# Estimates from a network trained on simulations for known or invented materials (not calculations)

[ML-r2SCAN+rVV10] ZnMoO4 in C2/c, no. 15: modulus of elasticity in shear = 34.7 GPa
[ML-r2SCAN with HSE06 band edges] InAlP2(001)/LaPb3 interface (remark: this method failed a lab check): φBn = 0.94 eV
[ML-DFT-r2SCAN] KBaBAs2O8 in Cc, no. 9, at T = 300 K: isotopically pure lattice thermal conductivity = 0.98 W/(m K)
[ML-r2SCAN+rVV10 with HSE06 band edges] R-3 CaSnF6(01-12) on Cmcm Ta3N5(110): valence band discontinuity ΔEv (positive if higher in CaSnF6) = -5.08 eV
[ML-DFT-r2SCAN] c-BN(110)/EuSi2 interface: interface energy = 2.99 J/m^2
[ML-DFT-HSE06] Ni2Sb2Se5 in P-3m1, no. 164: predicted energy gap = 0.07 eV
[ML-DFT-r2SCAN] Mg3BN3 in P4/mmm (remark: without LO-TO splitting): highest optical phonon frequency at Γ = 1784 cm^-1
[ML-DFT-HSE06] CaAl6Sn2Te12 in I422: predicted energy gap = 1.81 eV
[ML-DFT-r2SCAN] Cs2Li14Pb3O14 in Immm, no. 71: static dielectric constant ε0 = 11.9
[an ML model of a dielectric-dependent hybrid+SOC] junction between β-Al0.75In0.25GaO3 and β-Al0.75Ga1.25O3, (−201) orientation, at the in-plane lattice constant of β-Al0.5Ga1.5O3 (remark: this method failed a lab check): valence band discontinuity ΔEv (positive if higher in β-Al0.75In0.25GaO3) = 0.21 eV
[an ML model of the study of adsorption in HSE06+D4 (starting from r2SCAN's structures)] (20-1)-oriented Hf2Ti2C3 surface in C2/m, no. 12: adsorption energy E_ads of CO calculated using HSE06 with the D4 dispersion correction = -3.00 eV
[ML-r2SCAN+U] (001)-oriented BaRaSr2Zr4O12 surface in P212121, no. 19: valence band maximum below the vacuum level = 4.87 eV